GaSe monolayer/PtTe interface
functional: ML-r2SCAN+rVV10
ideal work of separation (unrelaxed): 0.28 J/m²

calcium palladium platinum oxide Ca2PdPtO6 [#65], calcium diffusion via vacancies, path: the easiest
functional: ML-r2SCAN on a learned potential's paths
migration energy ΔEm: 1.30 eV

ZnSiO3 [C2/c], S on O's site
functional: ML-r2SCAN with HSE06 band edges
remark: further charges may be stable
(0/-1) defect level above the top of the valence band: 5.41 eV

Sr3Be5Al2CuSi10 [#47]
functional: ML-DFT-r2SCAN
formation energy per atom: -0.19 eV/atom

SrCaTiGeO6 [#146], substitutional gadolinium impurity at the strontium site
functional: ML-DD-RSH-CAM
remark: further charges may be stable; 4f levels left out
(+1/0) defect level above the top of the valence band: 4.67 eV

Hg3As4O12I2 [P-1], Te on I's site, in the growth that favours it most
functional: ML-r2SCAN+rVV10 with HSE06 band edges
remark: further charges may be stable
defect formation energy E^f for a mid-gap Fermi level: 1.27 eV

V3Ba on amorphous HfO2
functional: ML-DFT-r2SCAN
remark: a learned potential made the glass
work of separation W_sep without relaxation: 2.34 J/m²

Cd4SiPtO8 [#4]
functional: ML-DFT-r2SCAN
ion-clamped dielectric constant: 4.73

Ir(111) in contact with LaOBr(001) (matlockite type)
functional: ML-r2SCAN+rVV10 with HSE06 band edges
Ec − EF at the interface: 2.14 eV

a-Si–Mg–O–N (25.7 at.% Si, 15.8 at.% Mg, 40.9 at.% O and 17.5 at.% N)
functional: an ML model of a learned potential
dens.: 2.72 g/cm3

AgAlSe2 [I-42d], Ag vacancy
functional: ML-DFT-HSE06
remark: further charges may be stable
(0/-1) defect level above the top of the valence band: 0.10 eV

a-Zr–Nb–O–N (22.9 at.% Zr, 12.9 at.% Nb, 36.6 at.% O and 27.6 at.% N)
functional: ML-r2SCAN+rVV10
remark: a learned potential made the glass
dens.: 5.54 g/cm3

a-SnGeSbSe (atomic ratio Sn:Ge:Sb:Se = 11:25:9:55)
functional: ML-r2SCAN+rVV10
remark: a learned potential made the glass
tensile modulus: 23.8 GPa

CaCu2(BO3)2 [#121]
functional: ML-r2SCAN and HSE06
ion-clamped dielectric constant: 3.04

Mg4TeSe3 [R3m], neutral Mg vacancy, Mg-rich
functional: ML-DFT-r2SCAN
formation enthalpy: 3.91 eV

lithium manganese oxide Li2Mn5O10 [#2]
functional: ML-r2SCAN+U
remark: without LO-TO splitting
highest Γ-point phonon frequency: 696 1/cm

cesium yttrium scandium sulfide Cs3Y2ScS6 [#12]
functional: ML-DFT-r2SCAN
hole effective mass: 0.97 m₀

strontium calcium palladium nitride SrCa2PdN [#123], neutral vacant palladium site, Pd-rich chemical potentials
functional: ML-DFT-r2SCAN
formation enthalpy: 1.31 eV

monolayer PtTe2 on 1T-TaS2
functional: ML-r2SCAN+rVV10
ideal work of separation (unrelaxed): 0.32 J/m²

sodium lithium gallium phosphide Na2LiGaP2 [#64]
functional: ML-DFT-HSE06
ion-clamped dielectric constant: 6.81

NiCu4Al3 [P4/mmm], (101) surface
functional: ML-DFT-r2SCAN
work function Φ: 4.48 eV

Ca2NiTeO6 [#14]
functional: ML-DFT-r2SCAN
hole effective mass: 2.87 m₀

YSi/diamond(100) interface
functional: ML-DFT-r2SCAN
interfacial energy per unit area (γ_int): 3.69 J/m²

zinc beryllium selenide ZnBeSe2 [#122], substitutional aluminum impurity at the zinc site
functional: ML-DFT-HSE06
remark: further charges may be stable
(+1/0) defect level above the top of the valence band: 3.28 eV

Ba0.5Pb0.5Hf0.75Ge0.25O3/CaHf0.25Sn0.75O3 on NaTaO3(001)
functional: an ML model of a dielectric-dependent hybrid + SOC
remark: this method failed a lab check
VBM of Ba0.5Pb0.5Hf0.75Ge0.25O3 relative to CaHf0.25Sn0.75O3: 1.24 eV

potassium aluminum vanadium oxide K6AlVO6 [#8], neutral vacant oxygen site, O-rich chemical potentials
functional: ML-DFT-r2SCAN
formation enthalpy: 5.79 eV

promethium telluride Pm3Te [#63], Pm/Te site exchange, charge: 0
functional: ML-DFT-r2SCAN
formation energy of a close antisite pair: 2.46 eV

Si3N4 [#159], substitutional indium impurity at the silicon site
functional: an ML model of the study of a defect (r2SCAN, against HSE06's band edges, with one trapped carrier's self-interaction removed)
remark: further charges may be stable
defect formation energy E_f (EF at midgap, most favorable chemical potentials): 2.38 eV

bcc Nb, Ir at infinite dilution
functional: ML-DFT-r2SCAN
solution energy E_sol (elemental solute reference): -1.84 eV

ZnF2(100)/PtGeSe(010) interface
functional: ML-r2SCAN+rVV10 with HSE06 band edges
VBM of ZnF2 relative to PtGeSe: -3.77 eV

SrVZnSnTe4 [I-4], (213) surface
functional: ML-r2SCAN+rVV10
γ_surf: 0.43 J/m²

amorphous Co41B46Ti13
functional: ML-DFT-r2SCAN
remark: a learned potential made the glass; the modulus is about 15% above a fully relaxed glass's
tensile modulus: 237 GPa